Estimated by a model fitted to DFT

P6/mmm YSi2(10-11) on P4/mmm MnGa(001) by ML-predicted r2SCAN+rVV10 => work of separation W<sub>sep</sub> 2.86 J/m2